Ba$_{2}$Zn$_{3}$Ru$_{4}$ (space group C2/m, monoclinic) by ML-DFT-r2SCAN => cohesive energy 3.8 eV/atom